At the ML-r2SCAN+rVV10 level, monoclinic K4CuAgBi2 intermetallic (C2/m, no. 12) shows a hole mass of 2.08 m_e. At the ML-r2SCAN+U level, triclinic bismuth copper oxide Bi2CuO4 (P-1, no. 2) shows a hole mass of 3.7 m_e. According to ML-r2SCAN+rVV10, rhombohedral zinc beryllium selenide ZnBe2Se3 (R3m, no. 160) has a hole mass of 0.61 m_e. According to ML-r2SCAN, monoclinic Ca3Si6Ag6Bi4P16 (Pm, no. 6) has a hole mass of 0.38 m_e.